Estimates, from a fitted model

For each compound: ML-estimated band gap [electron-volts]; ML-estimated highest phonon frequency [cm⁻¹]
InSbSe$_{3}$ 1.2 222
H$_{3}$NCl$_{0.96}$Br$_{0.04}$ 6.2 2867
Cs2PtBr3.44Cl0.56 2.0 259
K$_{4}$(NbS$_{5}$)$_{3}$ 2.0 511
CoSbTe (space group Pbca, orthorhombic) 0.24 273
La4Ti3Se0.1O11.9 3.7 766
NaCl$_{0.96}$F$_{0.04}$ 8.4 187
GaAgSnS$_{4}$ 2.4 379
AgZn2AlTe4 (space group I-42m) 2.0 312
Cs$_{2}$Cd$_{0.7}$Hg$_{5.3}$S$_{7}$ 1.7 337
H$_{4}$Mn$_{0.75}$Co$_{0.25}$O$_{2}$Cl$_{2}$ 4.1 2476
Hg(AsH$_{3}$)$_{2}$Cl$_{2}$ 3.7 2022
Cs$_{1.84}$Na$_{0.16}$VAgS$_{4}$ (space group Fddd, orthorhombic) 1.8 489
Cs$_{2}$Cd(SO$_{3}$)$_{2}$ 5.2 1024
CsLi$_{0.4}$W$_{1.6}$O$_{6}$ 3.6 1028
Ta2As2PbS9 (space group Cmc21) 1.6 459